At the ML-r2SCAN meta-GGA level, a dilute Mo solute in W in Im-3m shows a dissolution energy from the elemental solute of -0.11 eV.

According to ML-r2SCAN meta-GGA, Zr in contact with a-Al2O3 (remark: a learned potential made the glass; this method failed a lab check) has an effective work function of 3.69 eV.

At the ML-r2SCAN+rVV10 level, Cu3Au(111) deposited on baddeleyite-structured ZrO2(111) (remark: this method failed a lab check) shows a work of separation W_sep of 0.88 J/m2.

At the ML-r2SCAN meta-GGA level, Ag1 O8 Rh5 in F-43m shows a Drude plasma energy ħΩ_p of 1.26 eV.

At the ML-r2SCAN+rVV10 with HSE06 band edges level, Pa-3 MgSe2(110) on P3121 BiPO4(10-10) shows a hole barrier from MgSe2 into BiPO4 of 2.60 eV.

According to ML-r2SCAN+U and PBEsol+U, ordered In2NiGeSe2.4S3.6 in P2_1/c has a static dielectric constant κ of 10.9.

According to ML-r2SCAN+rVV10 with HSE06 band edges, LaCu2(0001)/TiCoSb(100) (remark: this method failed a lab check) has a Schottky barrier height for electrons of 0.53 eV.

At the ML-r2SCAN+rVV10 level, monolayer α-In2Se3 (octahedral In down) on ZrC(100) shows an unrelaxed separation energy per unit area of 0.70 J/m2.